Estimated by a model fitted to DFT

[estimated r²SCAN+rVV10] cubic PbS (111) on top of hexagonal ZnS (0001)A: W_sep = 0.38 J m⁻²
[estimated r²SCAN+rVV10] rhombohedral CaPtF6 (01-12) on top of cubic PbTe (110): W_sep = 0.52 J m⁻²
[estimated r²SCAN+rVV10] orthorhombic Y3TaO7 (010) on top of tetragonal BiOF (001): W_sep = 0.96 J m⁻²
[estimated r²SCAN+rVV10] cubic InP (110) on top of orthorhombic Zn2SnO4 (010) [spinel (110)]: W_sep = 1.74 J m⁻²
[estimated r²SCAN+rVV10] cubic GeTe (110) on top of orthorhombic LaYO3 (001): W_sep = 1.11 J m⁻²
[estimated r²SCAN+rVV10] rhombohedral Ni3Se2 (10-11) on top of rhombohedral RbDyO2 (0001) (remark: this method failed a lab check: work of separation): W_sep = 0.33 J m⁻²
[estimated r²SCAN+rVV10] cubic NbN (100) on top of tetragonal LaCuOS (001) (remark: this method failed a lab check: work of separation): W_sep = 1.34 J m⁻²
[estimated r²SCAN+rVV10] P212121 Ag2GeO3(010) on Pm-3m BaSnO3(110): W_sep = 1.45 J m⁻²
[estimated r²SCAN+rVV10] Fm-3m Co2MnGe(100) on Fm-3m ScAs(100): W_sep = 3.38 J m⁻²
[estimated r²SCAN+rVV10] orthorhombic ScSi (010) on top of tetragonal Si3Ge (112) [diamond structure (110)] (remark: this method failed a lab check: work of separation): W_sep = 2.13 J m⁻²
[estimated r²SCAN+rVV10] R-3m BaGeF6(11-20) on P63mc CdSe(10-10): W_sep = 0.27 J m⁻²
[estimated r²SCAN+rVV10] hexagonal YCu5 (10-10) on top of cubic V3Sn (100): W_sep = 3.09 J m⁻²
[estimated r²SCAN+rVV10] P4/mbm Nb3Si2(110) on I4/mcm W5Si3(101): W_sep = 5.08 J m⁻²
[estimated r²SCAN+rVV10] tetragonal CoPt (100) on top of cubic CsPbF3 (100) (remark: this method failed a lab check: work of separation): W_sep = 0.87 J m⁻²
[estimated r²SCAN+rVV10] hexagonal MgB2 (10-10) on top of orthorhombic SrSn (111): W_sep = 1.98 J m⁻²
[estimated r²SCAN+rVV10] Fd-3m HfMo2(110) on Im-3m Mo(110): W_sep = 5.12 J m⁻²